Estimated by a model fitted to DFT

Crystal & Theory & Remark & Result \\
\hline
IrO2(110)/Mo(110) interface & ML-r2SCAN+rVV10 & - & interface separation energy 4.4 J m-2 \\
Tl(0001) on N-ended Ta2N(0001) (ε-Fe2N structure) & ML-r2SCAN+rVV10 & this method has passed no lab check, and failed one on pairs that react & work of interfacial separation per unit area 0.95 J m-2 \\
PbS(110)/SrCl2(110) interface & ML-r2SCAN+rVV10 & - & interface separation energy 0.41 J m-2 \\
Cu2SnTe3(101)/MgPSe3(0001) interface & ML-r2SCAN+rVV10 & this method failed a lab check: work of separation & interface separation energy 0.26 J m-2 \\
Pm-3m LaMg(100) on Fm-3m Ca(111) & ML-r2SCAN+rVV10 & - & interface separation energy 1.13 J m-2 \\
WSi2(101)/CuAl2(110) interface & ML-r2SCAN+rVV10 & - & interface separation energy 2.96 J m-2 \\
P63/mmc Ru(10-10) on Pm-3m YMg(100) & ML-r2SCAN+rVV10 & - & interface separation energy 3.83 J m-2 \\
V3S(110)/TiO2(110) (P4_2/mnm) interface & ML-r2SCAN+rVV10 & this method failed a lab check: work of separation & interface separation energy 1.94 J m-2 \\
Al(001)/Mo5Si3(101) & ML-r2SCAN+rVV10 & this method has passed no lab check, and failed one on pairs that react & work of interfacial separation per unit area 3.34 J m-2 \\
P63mc MoN(10-10) on Ibam SiSe2(010) & ML-r2SCAN+rVV10 & this method failed a lab check: work of separation & interface separation energy 0.94 J m-2 \\
tetragonal YSi2(001)/TiO2(112) (I4_1/amd) interface & ML-r2SCAN+rVV10 & this method failed a lab check: work of separation & interface separation energy 0.8 J m-2 \\
CuAu(110)/ZnSe(111)A interface & ML-r2SCAN+rVV10 & this method failed a lab check: work of separation & interface separation energy 1.2 J m-2 \\